Crystal, Symmetry, Method, CIELAB lightness L*
hexagonal Pd5Si3, "P6_3/mcm, hexagonal", ML-DFT-r2SCAN, 76
monoclinic CaGa7In2Ge2, "C2/m, monoclinic", ML-DFT-r2SCAN, 89
BaCaAl2, Cmcm, ML-DFT-r2SCAN, 76
tetragonal Fe9AgSn2, "P4/mmm, tetragonal", ML-DFT-r2SCAN, 79
MgIrGa4, I4/mcm, ML-DFT-r2SCAN, 76
hexagonal LaSc6Zn6Ir2Au5, "P-62m, hexagonal", ML-DFT-r2SCAN, 77
Mg3PdAg2, P4/mmm, ML-DFT-r2SCAN, 88
hexagonal BaMg11Ta3Nb4Al2, "P6_3/mmc, hexagonal", ML-DFT-r2SCAN, 80
orthorhombic TmTiF, "Pnma, orthorhombic", ML-DFT-r2SCAN, 74
orthorhombic Ca2Rh5Tc4, "Fmmm, orthorhombic", ML-DFT-r2SCAN, 83
tetragonal V3Pt5, "P4/mmm, tetragonal", ML-DFT-r2SCAN, 83
orthorhombic CaHo8Cu8Pb7, "Fmm2, orthorhombic", ML-DFT-r2SCAN, 78
orthorhombic Fe11Co12Cd2Zn7, "Amm2, orthorhombic", ML-DFT-r2SCAN, 80
hexagonal Cu3AuAl3Ge2, "P-62m, hexagonal", ML-DFT-r2SCAN, 85
tetragonal Al2MgPd4Sn3, "P-4m2, tetragonal", ML-DFT-r2SCAN, 80
Al3Cu4Ga7, C2/m, ML-DFT-r2SCAN, 89
cubic AlCr4Sn8, "F-43m, cubic", ML-DFT-r2SCAN, 80
monoclinic CoLiSe4, "P2/m, monoclinic", ML-r2SCAN+rVV10, 72
Ru3Pt, P63/mmc, ML-DFT-r2SCAN, 88
triclinic Ga4Pd3Au, "P1, triclinic", ML-DFT-r2SCAN, 83
triclinic LaMn4Nb9Zn7, "P-1, triclinic", ML-DFT-r2SCAN, 81
tetragonal Fe3Ag, "P4mm, tetragonal", ML-DFT-r2SCAN, 80
orthorhombic MgNi6In6, "Immm, orthorhombic", ML-DFT-r2SCAN, 76
hexagonal BaAg2Au3, "P6/mmm, hexagonal", ML-DFT-r2SCAN, 83